- Ta3Sb3BrF31 (No. 173): ML-r²SCAN+rVV10 hole mass 48 m_e
- SrZn2CrN4 (No. 31): ML-r2SCAN meta-GGA hole mass 1.4 m_e